Surrogate-model predictions for real and hypothetical materials

We ran ML-r²SCAN+U+rVV10 on the calcium silver cobalt fluoride CaAgCoF<sub>6</sub> (C2/c) (remark: without LO-TO splitting) and found that its maximum zone-center phonon frequency (no LO-TO splitting) is 512 cm^-1.